Estimates from a network trained on simulations for real and hypothetical materials.

When amorphous Al–Cu–Si–B (62 at.% Al, 14 at.% Cu, 4 at.% Si and 20 at.% B) is calculated with ML-DFT-r2SCAN (remark: a learned potential made the glass), the density ρ is 3.8 g/cm3.

When amorphous LaSiTiO<sub>x</sub> (La:Si:Ti = 50:30:20) is calculated with ML-r2SCAN+rVV10 (remark: a learned potential made the glass), the density ρ is 4.9 g/cm3.

When amorphous Ni55Y23Hf22 oxynitride with 29% N is calculated with ML-r2SCAN+rVV10 (remark: a learned potential made the glass), the density ρ is 6.9 g/cm3.

When amorphous In–As–Sb–Se (9 at.% In, 7 at.% As, 13 at.% Sb and 71 at.% Se) is calculated with ML-r2SCAN+rVV10 (remark: a learned potential made the glass), the density ρ is 4.9 g/cm3.

We ran ML-r2SCAN+rVV10 on amorphous In–Te–S (31 at.% In, 14 at.% Te and 55 at.% S) (remark: a learned potential made the glass) and found that its density ρ is 4.6 g/cm3.

We ran ML-r2SCAN+rVV10 on amorphous Sb18Al3Te79 (remark: a learned potential made the glass) and found that its density ρ is 5.8 g/cm3.

We ran ML-r2SCAN+rVV10 on amorphous HfAlZrSiO<sub>x</sub> (Hf:Al:Zr:Si = 50:22:19:9) (remark: a learned potential made the glass) and found that its density ρ is 6.9 g/cm3.

When amorphous In68Ga22Fe10 oxide is calculated with ML-r2SCAN+rVV10 (remark: a learned potential made the glass), the density ρ is 6.4 g/cm3.

When amorphous TeZrWO<sub>x</sub> (Te:Zr:W = 39:37:24) is calculated with ML-r2SCAN+rVV10 (remark: a learned potential made the glass), the density ρ is 5.5 g/cm3.

When amorphous Hf54Mg38Sr8 oxynitride with 29% N is calculated with ML-r2SCAN+rVV10 (remark: a learned potential made the glass), the density ρ is 7.3 g/cm3.

We ran ML-r2SCAN+rVV10 on amorphous InYMgO<sub>x</sub> (In:Y:Mg = 84:8:8) (remark: a learned potential made the glass) and found that its density ρ is 6.5 g/cm3.

When amorphous Cu80Hf20 oxide is calculated with ML-r2SCAN+rVV10 (remark: a learned potential made the glass), the density ρ is 6.8 g/cm3.